Estimated by a model fitted to DFT

Task: estimate the estimated HSE06 result for Nb on Hf's site next to Zr on Hf's site in HfO2 (Pca21) (remark: shallow levels aren't counted).
Answer: -3/-4 thermodynamic level (from VBM) 5.82 eV

Task: estimate the ML-estimated HSE06 result for Sn substituting Si and migrating via a Si vacancy carrying total charge +1 in SiC (4H).
Answer: energy barrier for diffusion (excluding formation) 6.92 eV